Approximate values from a learned model for known or invented materials.

## Fm-3m Rb2O(110) on P63/mmc BN(0001), fit 2
ML-r²SCAN+rVV10 results
remark: this method failed a lab check
ideal work of separation: 0.31 J/m2